Surrogate-model predictions

| Formula | Case | Theory | Binding energy of the -3 complex [eV] |
|---|---|---|---|
| monoclinic HfO2 | Re_Hf-W_Hf complex | ML-estimated HSE06 | 0.09 |